Surrogate-model predictions for known or invented materials (not simulated directly).

Calculations on Mg12Ga3Sn in P4/mmm with ML-DFT (r2SCAN) yield a 700–1350 nm absorption cross section per volume of a sphere in water in the small-particle limit of 2.53 μm²/μm³.